MnSr7 [I-42m] was studied in ML-r²SCAN, where its visible light transmittance of a 10 nm film equals 59.2 %.